Surrogate-model predictions

Task: estimate the ML-predicted r²SCAN+rVV10 result for the tetragonal Sn(100)/mullite-type Bi2Al4O9(100) interface (remark: this method failed a lab check: work of separation).
Answer: work of separation 0.29 J m⁻²

Q: What does ML-predicted r²SCAN+rVV10 give for the MoSi2-type TaNi2(112)/fluorite-type NiSi2(111) interface?
A: The work of separation is 4.39 J m⁻².

Q: What does ML-predicted r²SCAN+rVV10 give for NiSi(210) with a RuAl(110) overlayer (remark: this method has passed no lab check, and failed one on pairs that react)?
A: The work of separation is 3.74 J m⁻².

Task: estimate the ML-predicted r²SCAN+rVV10 result for the hexagonal Hf(10-11)/trigonal MgBr2(0001) interface (remark: this method failed a lab check: work of separation).
Answer: work of separation 0.37 J m⁻²

Task: estimate the ML-predicted r²SCAN+rVV10 result for the body-centered tetragonal In(101)/tetragonal CuAl2(101) interface.
Answer: work of separation 1.49 J m⁻²

Task: estimate the ML-predicted r²SCAN+rVV10 result for the TiSi2(010) (Cmcm)/cubic CsPbCl3(100) interface (remark: this method failed a lab check: work of separation).
Answer: work of separation 1.17 J m⁻²

Task: estimate the ML-predicted r²SCAN+rVV10 result for the orthorhombic antiperovskite Ba3GeO(010)/cubic CaO(100) interface.
Answer: work of separation 0.61 J m⁻²

Q: What does ML-predicted r²SCAN+rVV10 give for the bcc Ta(110)/tetragonal TiAl(101) interface?
A: The work of separation is 4.21 J m⁻².

Task: estimate the ML-predicted r²SCAN+rVV10 result for TiAl(101) on CaTiO3(001) (orthorhombic perovskite structure) (remark: this method failed a lab check: a work of adhesion's change between two substrates).
Answer: work of separation 1.87 J m⁻²

Task: estimate the ML-predicted r²SCAN+rVV10 result for ZrSiO4(100) with an Os(0001) overlayer (remark: this method failed a lab check: a work of adhesion's change between two substrates).
Answer: work of separation 0.89 J m⁻²

Task: estimate the ML-predicted r²SCAN+rVV10 result for LaInO3(100) with a Li(110) overlayer (remark: this method failed a lab check: a work of adhesion's change between two substrates).
Answer: work of separation 1.97 J m⁻²

Task: estimate the ML-predicted r²SCAN+rVV10 result for the orthorhombic BaGeO3(001)/tetragonal LaOBr(001) interface.
Answer: work of separation 0.27 J m⁻²

Task: estimate the ML-predicted r²SCAN+rVV10 result for the orthorhombic ZnSiN2(120)/monoclinic BiVO4(110) interface.
Answer: work of separation 1.59 J m⁻²

Task: estimate the ML-predicted r²SCAN+rVV10 result for the monoclinic CuAl(001)/orthorhombic SiSe2(110) interface (remark: this method failed a lab check: work of separation).
Answer: work of separation 0.67 J m⁻²

Task: estimate the ML-predicted r²SCAN+rVV10 result for the rutile IrO2(100)/chalcopyrite AgAlTe2(110) interface (remark: this method failed a lab check: work of separation).
Answer: work of separation 1.63 J m⁻²

Q: What does ML-predicted r²SCAN+rVV10 give for the hexagonal NiAs(10-10)/hexagonal K3As(0001) interface (remark: this method failed a lab check: work of separation)?
A: The work of separation is 0.84 J m⁻².